Surrogate-model predictions

1. cuprite (copper(I) oxide), In–Cl complex (In_Cu–Cl_i): ML-estimated DFT-HSE06 binding energy of the complex (In_Cu^• + Cl_i^× ⇌ (In_Cu–Cl_i)^•, isolated defects minus complex) 0.29 eV
2. hexagonal gallium nitride, Ta–Y complex (Ta_Ga–Y_Ga): ML-DFT-HSE06 binding energy of the complex (Ta_Ga^• + Y_Ga^× ⇌ (Ta_Ga–Y_Ga)^•, isolated defects minus complex) 0.24 eV
3. 2H-tungsten diselenide (P6_3/mmc), Ga–Ni complex (Ga_W–Ni_i): surrogate DFT-HSE06 binding energy of the complex (Ga_W^× + Ni_i^• ⇌ (Ga_W–Ni_i)^•, isolated defects minus complex) 0.61 eV
4. monoclinic hafnia (P2_1/c), Lu–K complex (Lu_Hf–K_i): ML-predicted DFT-HSE06 (remark: shallow levels aren't counted) (0/2−) thermodynamic transition level above the valence band edge 5.68 eV